Neither calculated nor measured, every value below is a machine-learned model's estimate of what the named method would find. Some random noise has been added.

Estimated r2SCAN+rVV10 predicts the work of separation after relaxation for a layer of Al(111) on a substrate of Si3N4(10-10) (β-silicon nitride structure) with Zr impurities at 6.8e14 cm⁻² sandwiched between them (remark: this method failed its lab check) to be about 3.4 J/m².
Estimated r2SCAN+rVV10 puts the relaxed separation energy per unit area for In(101) on FeB-type TiSi(001) with 8.5 atoms/nm² of Cl between them (remark: this method has passed no lab check, and failed one on pairs that react) at 0.7 J/m2.
The work of separation (relaxed separated slabs minus the joined interface, per unit area, with the impurity on its preferred side) that estimated r2SCAN+rVV10 assigns to the Mo(110)/ZrO2(001) (tetragonal zirconia structure) boundary decorated with 3/4 ML of O (remark: this method failed a lab check: a work of adhesion's change between two substrates) is about 0.7 J/m2.
Entry for Re(0001) bonded to molybdenum disilicide-type MoSi2(001) with 4.2e14 atoms/cm² of N in between (remark: not checked against measurements): estimated r2SCAN relaxed work of separation (cost per unit area of detaching the film, with the impurity on the more favourable face) = 2.54 J/m2.
At the estimated r2SCAN level, the impurity-modified work of separation for the Sc(0001)/Ta-ended Ta2B(001) (CuAl2 structure) interface with 1.4e15 atoms/cm² of C (remark: not checked against measurements) is about 3.7 J/m2.
The entry for Au(001) on VB(111) (CrB structure) with a sheet density of 3.8e14 Si atoms per cm² where the two meet (remark: not checked against measurements) records the estimated r2SCAN relaxed separation work (lower of the values for leaving the impurity on the film or on the substrate) as about 2.0 J/m2.
What does estimated r2SCAN give for the relaxed separation work (lower of the values for leaving the impurity on the film or on the substrate) of a film of Cu(111) on TiN(110) (rock salt structure) with C impurities at 9.5e14 cm⁻² at the interface (remark: not checked against measurements)? 1.95 J/m2.
Turning to a layer of Na(110) on a substrate of TaB(111) (CrB structure) with 13.1 atoms of F per square nanometre sandwiched between them (remark: not checked against measurements), the estimated r2SCAN relaxed film-substrate work of separation amounts to 0.30 J/m2.
Note on Au(111) on Sr-ended SrHfO3(101) (orthorhombic perovskite structure) with 7.5e14 atoms/cm² of F between them (remark: this method failed a lab check: a work of adhesion's change between two substrates): relaxed separation work (lower of the values for leaving the impurity on the film or on the substrate) with estimated r2SCAN+rVV10 is about 0.85 J/m².
The estimated r2SCAN value of the work of adhesion (energy per area to part the interface into relaxed surfaces, leaving the impurity where the energy is lower) for Ca(111) on N-ended Ta2N(11-21) (ε-Fe2N structure) with 0.75 ML of F trapped beneath the film (remark: not checked against measurements) is about 1.08 J/m2.
For the In(101)/RuO2(110) (rutile structure) junction incorporating Cl at a dose of 9.2e14 cm^-2 (remark: not checked against measurements), the relaxed adhesion energy (work per area to split the interface, minimized over which surface keeps the impurity) at the estimated r2SCAN level of theory is about 1.2 J/m2.
